crystal, symmetry, system, theory, remark, result
Co3RhV8, Pm-3m, "interstitial vanadium diffusion, path: the easiest", ML-r²SCAN on a learned potential's paths, -, migration energy ΔEm 0.30 eV
Mg2Be8PoS9, P1, nickel interstitial (Ni_i), "an ML model of the study of a defect (r²SCAN+rVV10, against HSE06's band edges)", further charges may be stable, "defect formation energy E_f (EF at midgap, most favorable chemical potentials) 1.84 eV"